Estimated by a model fitted to DFT

Within estimated HSE06, W on the Ga site beside S substituting for O in β-Ga2O3 is found to have a binding energy, neutral complex from neutral partners of 0.09 eV.
Within estimated HSE06, Be on Zn's site next to Na on Zn's site in zinc-blende ZnS is found to have a binding energy when E_F lies at the conduction band's bottom of 0.18 eV.
The 1NN complex of Sc occupying one Si site with Pd on the C sublattice in 4H-SiC (P63mc) was studied in ML-predicted HSE06, where its neutral complex dissociation energy equals 2.03 eV.
Within surrogate HSE06, the B_Si-Zn_Si pair in low quartz (SiO2) is found to have a complex binding energy, B_Si(-1) + Zn_Si(-2) → B_Si–Zn_Si(-3) of -1.76 eV.
A complex of B replacing a C atom and a H atom occupying a C site in diamond was studied in surrogate HSE06, where its binding energy (positive if they attract) (Fermi level at the conduction band's bottom) equals -2.67 eV.
The Se_S-Fe_i complex in bulk 2H-MoS2 was studied in ML-HSE06, where its binding energy (positive if they attract) (Fermi level at the valence band's top) equals -0.03 eV.
As on O's site next to Ga on O's site in bixbyite In2O3 was studied in estimated HSE06, where its binding energy for all-neutral constituents equals 2.02 eV.
Within estimated HSE06, the first-neighbour pair formed by a single Sc atom replacing Al and Re on the Al sublattice in wurtzite AlN is found to have a charge-conserving binding energy for Re_Al(0) + Sc_Al(0) → Re_Al–Sc_Al(0) of 0.27 eV.